Rough figures, taken from calculations and perturbed at random

approximate HSE06 gives interstitial Cu in monoclinic HfO2 a location of ε(+1/-1) above the valence band edge of 4.68 eV.
approximate HSE06 predicts that a nearest-neighbor pair of a Hf_Zr substitution and C substituting for O in monoclinic ZrO2 has a location of ε(+3/+1) above the valence band edge of 3.23 eV.